# Estimates from a network trained on simulations for real and hypothetical materials (not first-principles results)

ZnTe(110) [F-43m] on top of AlGa3N4(010) [Cm] [wurtzite (11-20)] / ML-r²SCAN+rVV10 (remark: this method failed a lab check) / separation work: 0.61 J m⁻²
AlTaOxNy glass (Al:Ta = 64:36, O:N = 31:69) / ML-r²SCAN with HSE06's shift (remark: a learned potential made the glass; this method failed a lab check) / estimated Tauc band gap: 3.40 eV
S3SeTl4 (R3m) / an ML model of a calculation of effective masses (r²SCAN on HSE06's structure, without spin-orbit coupling) / direction-averaged hole mass: 0.63 m0
Mg3GeN3 (R-3) / ML-DFT (r2SCAN) / modulus of rigidity: 79 GPa
MgS (R3m), antisite magnesium on the sulfur sublattice / ML-hybrid DFT (HSE06) (remark: further charges may be stable) / donor level (1+/0) above Ev: 3.37 eV
HgF2(110) [Fm-3m] on top of MoTe2(0001) [P63/mmc] / ML-r²SCAN+rVV10 (remark: this method failed a lab check) / separation work: 0.54 J m⁻²
O4Pb2Sc (I4/mmm), neutral missing oxygen atom, O-rich growth conditions / ML-DFT (r2SCAN) / E_f: 0.90 eV
BeMoN2 (P63mc) / ML-hybrid DFT (HSE06) / estimated energy band gap: 1.61 eV
CaCuMgF6 (C2/c) / ML-hybrid DFT (HSE06) / estimated energy band gap: 4.83 eV
Pb(001) on CaF2(110) (fluorite structure) / ML-r²SCAN+rVV10 (remark: this method failed a lab check) / ideal work of separation (W_sep): 0.30 J m⁻²
amorphous Zn55W24Si18Sn3 oxide / ML-r²SCAN+rVV10 (remark: a learned potential made the glass) / formation energy per atom: -2.10 eV atom⁻¹
Sc(0001)/BaO(110) stack / ML-r²SCAN+rVV10 (remark: this method failed a lab check) / ideal work of separation (W_sep): 1.89 J m⁻²
Au2InSc3 (Pmc21), neutral missing scandium atom, Sc-rich growth conditions / ML-DFT (r2SCAN) / E_f: 1.99 eV
two-layer CrCuP2Se6 / ML-r²SCAN+rVV10 (remark: this method failed a lab check) / interfacial work of separation: 0.274 J m⁻²
c-BN(001)/CaSi2 interface / ML-r²SCAN with HSE06 band edges (remark: this method failed a lab check) / Schottky barrier height for electrons: 3.19 eV
Al3GdNi2 (21-31) surface (P6/mmm) / ML-DFT (r2SCAN) / surface energy σ: 1.78 J m⁻²